Values estimated by a neural network for known or invented materials (not calculations):

[ML-r2SCAN meta-GGA] Pt3Cr/a-Al2O3 (remark: a learned potential made the glass; this method failed a lab check): EWF = 5.07 eV
[ML-r2SCAN meta-GGA] Pt3Cr/a-ZrO2 (remark: a learned potential made the glass; this method failed a lab check): EWF = 4.81 eV
[ML-r2SCAN meta-GGA] Al3Si/a-Al2O3 (remark: a learned potential made the glass; this method failed a lab check): EWF = 3.65 eV
[ML-r2SCAN meta-GGA] crystalline Pb3WC4 on amorphous ZrO2 (remark: a learned potential made the glass; this method failed a lab check): EWF = 4.18 eV